ML estimates for materials that may not exist (not calculations)

[ML-r2SCAN + SOC] AlGaCl6 (P-31m, #162): valence spin splitting = 0.00 meV
[ML-r2SCAN + SOC] Cs2ZnO2 (Ibam): valence spin splitting = 0.00 meV
[ML-r2SCAN + SOC] CdTlRbK2Br6 (C2/m, #12): valence spin splitting = 0.00 meV
[ML-r2SCAN + SOC] Sc2BaF8 (C2/m, #12): valence spin splitting = 0.00 meV
[ML-r2SCAN + SOC] CuAg2AsS4 (I-42m, #121): valence spin splitting = 1.80 meV
[ML-r2SCAN + SOC] Ca3Ge2Cl12 (C2/m, #12): valence spin splitting = 0.00 meV
[ML-r2SCAN + SOC] LiAsOCl4 (C2): valence spin splitting = 1.96 meV
[ML-r2SCAN + SOC] Ba6Bi2Ga12O27 (R3): valence spin splitting = 2.26 meV
[ML-r2SCAN + SOC] Sr4OF6 (P63mc): valence spin splitting = 0.01 meV
[ML-r2SCAN + SOC] W3MoHg4O14 (P2/c, #13): valence spin splitting = 0.00 meV
[ML-r2SCAN + SOC] Ag2HF6B (Cm, #8): valence spin splitting = 14.77 meV
[ML-r2SCAN + SOC] Te2S4 (Cmc21, #36): valence spin splitting = 36.96 meV
[ML-r2SCAN + SOC] Si28H24N6 (P-1, #2): valence spin splitting = 0.00 meV
[ML-r2SCAN + SOC] Tl2Sr3H8 (C2/m, #12): valence spin splitting = 0.00 meV
[ML-r2SCAN + SOC] Sn2InK5 (P21/m, #11): valence spin splitting = 0.00 meV
[ML-r2SCAN + SOC] C3H6AuIN2S (P21/c): valence spin splitting = 0.00 meV